Surrogate-model predictions

Task: estimate the estimated r2SCAN+rVV10 result for Pnma Ir2Si(100) on I4/mmm ZrAl3(001).
Answer: ideal work of separation 5.28 J/m²

Task: estimate the estimated r2SCAN+rVV10 result for tetragonal SnF$_{4}$(001) on a cubic MgO(100) substrate.
Answer: ideal work of separation 0.52 J/m²

Q: What does estimated r2SCAN+rVV10 give for hexagonal Ru(10$\bar{1}$0) on a hexagonal YCu$_{5}$(10$\bar{1}$0) substrate?
A: The ideal work of separation is 3.81 J/m².

Q: What does estimated r2SCAN+rVV10 give for orthorhombic CrB(010) on an orthorhombic PdGe(101) substrate?
A: The ideal work of separation is 3.52 J/m².

Task: estimate the estimated r2SCAN+rVV10 result for tetragonal Si$_{3}$Ge(110) [diamond structure (100)] on a tetragonal ThOS(001) substrate.
Answer: ideal work of separation 1.12 J/m²

Task: estimate the estimated r2SCAN+rVV10 result for cubic MgO(100) on a monoclinic ZnWO$_{4}$(010) substrate.
Answer: ideal work of separation 0.61 J/m²

Task: estimate the estimated r2SCAN+rVV10 result for cubic Ta(110) on a tetragonal CuInSe$_{2}$(110) substrate (remark: this method failed a lab check: work of separation).
Answer: ideal work of separation 2.69 J/m²

Task: estimate the estimated r2SCAN+rVV10 result for orthorhombic Ti$_{3}$B$_{4}$(001) on a cubic La$_{2}$O$_{3}$(110) substrate (remark: this method failed a lab check: work of separation).
Answer: ideal work of separation 1.34 J/m²

Q: What does estimated r2SCAN+rVV10 give for hexagonal Hf$_{5}$Ge$_{3}$(10$\bar{1}$1) on an orthorhombic Ni$_{2}$Ge(101) substrate?
A: The ideal work of separation is 3.64 J/m².

Q: What does estimated r2SCAN+rVV10 give for tetragonal TiAl(110) on a cubic Sc$_{3}$InN(100) substrate?
A: The ideal work of separation is 2.36 J/m².

Q: What does estimated r2SCAN+rVV10 give for Pnnm InS(100) on Pm-3m ScF3(110)?
A: The ideal work of separation is 0.44 J/m².

Q: What does estimated r2SCAN+rVV10 give for C2/m Hf2Te(001) on F-43m BeSe(110) (remark: this method failed a lab check: work of separation)?
A: The ideal work of separation is 0.47 J/m².

Q: What does estimated r2SCAN+rVV10 give for orthorhombic Cu$_{3}$Sn(021) on a cubic GeTe(111) substrate (remark: this method failed a lab check: work of separation)?
A: The ideal work of separation is 0.94 J/m².

Q: What does estimated r2SCAN+rVV10 give for tetragonal IrO$_{2}$(100) on a cubic ErNiSb(110) substrate (remark: this method failed a lab check: work of separation)?
A: The ideal work of separation is 3.42 J/m².

Q: What does estimated r2SCAN+rVV10 give for I-42d CuInTe2(110) on R-3m RbTmS2(10-14)?
A: The ideal work of separation is 0.49 J/m².

Q: What does estimated r2SCAN+rVV10 give for Fm-3m Ir(110) on I4/mmm Ba2ZrO4(110) (remark: this method failed a lab check: work of separation)?
A: The ideal work of separation is 1.79 J/m².

Q: What does estimated r2SCAN+rVV10 give for R-3m MoB2(10-14) on P6/mmm NbB2(0001)?
A: The ideal work of separation is 5.03 J/m².

Task: estimate the estimated r2SCAN+rVV10 result for orthorhombic IrSi(101) on a hexagonal BN(0001) substrate (remark: this method failed a lab check: work of separation).
Answer: ideal work of separation 0.41 J/m²

Q: What does estimated r2SCAN+rVV10 give for cubic ZrC(100) on a cubic Rb$_{2}$O(111) substrate (remark: this method failed a lab check: work of separation)?
A: The ideal work of separation is 0.4 J/m².

Q: What does estimated r2SCAN+rVV10 give for Fm-3m Th(111) on P-3m1 ThCu2P2(0001) (remark: this method failed a lab check: work of separation)?
A: The ideal work of separation is 2.39 J/m².

Q: What does estimated r2SCAN+rVV10 give for cubic HfW$_{2}$(100) on a tetragonal Ba$_{2}$PbO$_{4}$(001) substrate (remark: this method failed a lab check: work of separation)?
A: The ideal work of separation is 2.16 J/m².

Q: What does estimated r2SCAN+rVV10 give for Pd(001) on Si2N2O(110) (sinoite structure) (remark: this method failed its lab check)?
A: The ideal work of separation is 1.99 J/m².

Task: estimate the estimated r2SCAN+rVV10 result for cubic ThTe(110) on a tetragonal Sm$_{2}$O$_{2}$Te(101) substrate (remark: this method failed a lab check: work of separation).
Answer: ideal work of separation 1.39 J/m²

Q: What does estimated r2SCAN+rVV10 give for the Rh(001)/La-terminated La$_{2}$SiO$_{5}$(010) interface (remark: this method failed a lab check: a work of adhesion's change between two substrates)?
A: The ideal work of separation is 1.29 J/m².

Q: What does estimated r2SCAN+rVV10 give for tetragonal Hf$_{5}$Te$_{4}$(100) on a cubic Na(111) substrate?
A: The ideal work of separation is 0.48 J/m².

Q: What does estimated r2SCAN+rVV10 give for P-1 HfZrO4(110) [baddeleyite (110)] on P21/c ZrO2(110)?
A: The ideal work of separation is 3.5 J/m².

Task: estimate the estimated r2SCAN+rVV10 result for orthorhombic NiGe(101) on a trigonal PtTe$_{2}$(0001) substrate.
Answer: ideal work of separation 1.35 J/m²

Q: What does estimated r2SCAN+rVV10 give for the Ca(001)/Y$_{2}$SiO$_{5}$(001) interface (remark: this method failed a lab check: a work of adhesion's change between two substrates)?
A: The ideal work of separation is 1.26 J/m².

Q: What does estimated r2SCAN+rVV10 give for trigonal Sc$_{2}$C(0001) on a cubic Co$_{2}$MnSi(111) substrate?
A: The ideal work of separation is 3.57 J/m².

Task: estimate the estimated r2SCAN+rVV10 result for orthorhombic ZrSi$_{2}$(001) on a cubic SrN$_{2}$O$_{6}$(100) substrate (remark: this method failed a lab check: work of separation).
Answer: ideal work of separation 1.01 J/m²

Task: estimate the estimated r2SCAN+rVV10 result for trigonal PtTe$_{2}$(0001) on an orthorhombic W$_{2}$C(101) substrate.
Answer: ideal work of separation 2.21 J/m²

Task: estimate the estimated r2SCAN+rVV10 result for orthorhombic ZrSi$_{2}$(001) on a tetragonal BaO$_{2}$(001) substrate (remark: this method failed a lab check: work of separation).
Answer: ideal work of separation 1.37 J/m²